# Predictions of a model fitted to DFT for known or invented materials

crystal; method; remark; work of separation [J/m²]
CuInTe2(110) [I-42d]/P(010) [Cmce]; ML-r2SCAN+rVV10; this method failed a lab check; 0.27
P63/mmc Zr(10-11) on Pnma GeS(100); ML-r2SCAN+rVV10; this method failed a lab check; 2.91
R-3m B6As(0001) on I-42d CuGaS2(101); ML-r2SCAN+rVV10; this method failed a lab check; 2.01
ZrSi2(010) [Cmcm]/Pd(111) [Fm-3m]; ML-r2SCAN+rVV10; this method failed a lab check; 4.76